Estimated by a model fitted to DFT

| Compound | Functional | Remark | Work of separation [J m-2] |
|---|---|---|---|
| Fm-3m Fe3Si(110) on Ia-3 La2O3(110) | estimated r2SCAN+rVV10 | this method failed a lab check: work of separation | 1.5 |
| Bi2Al4O9 (100) with a ZnFe2O4 (110) overlayer | estimated r2SCAN+rVV10 | - | 1.5 |
| I-42d ZnSiAs2(100) on P4/nmm TmOI(001) | estimated r2SCAN+rVV10 | - | 0.2 |
| NiSb (10-11) with a ZrH2 (101) overlayer | estimated r2SCAN+rVV10 | - | 2.2 |
| Fm-3m ZrO2(111) on R-3m Bi2Se3(0001) | estimated r2SCAN+rVV10 | - | 0.3 |
| Te2O5 (001) with a MgTa2O6 (101) overlayer | estimated r2SCAN+rVV10 | - | 1.2 |
| MgSiAs2 (100) with a Sn (110) overlayer | estimated r2SCAN+rVV10 | this method failed a lab check: work of separation | 1 |
| Ce(111) on SiC(110) (zinc blende structure) | estimated r2SCAN+rVV10 | this method failed its lab check | 3.3 |
| Li (100) with a Mo3Al2C (100) overlayer | estimated r2SCAN+rVV10 | - | 2.5 |
| GaSb (111)B with an Ag (111) overlayer | estimated r2SCAN+rVV10 | this method failed a lab check: work of separation | 1.2 |
| Mo (100) with a FeAl3Si2 (100) overlayer | estimated r2SCAN+rVV10 | - | 4.6 |
| I41/amd LuVO4(110) on R-3m RbLuS2(10-11) | estimated r2SCAN+rVV10 | - | 0.4 |
| MgI2 (0001) with a Nb3Au (111) overlayer | estimated r2SCAN+rVV10 | this method failed a lab check: work of separation | 0.7 |
| Bi2GeO5 (100) with a ThO2 (110) overlayer | estimated r2SCAN+rVV10 | - | 1.2 |
| Te (10-10) with a V3B4 (001) overlayer | estimated r2SCAN+rVV10 | this method failed a lab check: work of separation | 3 |
| In(101) on Ti-ended Ti2AlC(0001) (211 MAX structure) | estimated r2SCAN+rVV10 | this method has passed no lab check, and failed one on pairs that react | 3.2 |
| SrBiO3 (10-1) with a TaRuSb (110) overlayer | estimated r2SCAN+rVV10 | - | 3.7 |
| Pd (111) with a ZrB2 (11-20) overlayer | estimated r2SCAN+rVV10 | - | 4.7 |
| RbI (110) with a Rh2S3 (001) overlayer | estimated r2SCAN+rVV10 | - | 0.4 |
| La (001) on andalusite-type Al2SiO5 (001) | estimated r2SCAN+rVV10 | this method failed a lab check: a work of adhesion's change between two substrates | 1.8 |
| Ba2ZnAs2 (010) with a TbAsO4 (100) overlayer | estimated r2SCAN+rVV10 | - | 0.8 |
| ScAlN2 (100) [wurtzite (11-20)] with a CuAu3 (111) overlayer | estimated r2SCAN+rVV10 | this method failed a lab check: work of separation | 1.7 |
| P4/mcc NbTe4(110) on Pnma Pd3B(001) | estimated r2SCAN+rVV10 | - | 1.4 |
| TaRuSb (110) with a Mo2N (001) overlayer | estimated r2SCAN+rVV10 | this method failed a lab check: work of separation | 3.1 |
| PdTe (10-10) with a MoP (10-11) overlayer | estimated r2SCAN+rVV10 | - | 2 |
| R-3m Y2C(10-14) on F-43m GaP(110) | estimated r2SCAN+rVV10 | this method failed a lab check: work of separation | 1.7 |
| AlAs (100) with a CaZrO3 (010) overlayer | estimated r2SCAN+rVV10 | - | 1.8 |
| AgAlTe2 (101) with a SiC2N4 (110) overlayer | estimated r2SCAN+rVV10 | - | 0.5 |
| TmAu (111) with a Tm (0001) overlayer | estimated r2SCAN+rVV10 | - | 2.7 |
| P63mc MoN(11-20) on Pm-3m SrHg(111) | estimated r2SCAN+rVV10 | - | 2.2 |
| P6/mmm LaGa2(0001) on Pm-3m AuZn(100) | estimated r2SCAN+rVV10 | - | 2.6 |
| PdCoO2 (01-15) with a Mo5Si3 (110) overlayer | estimated r2SCAN+rVV10 | - | 3.5 |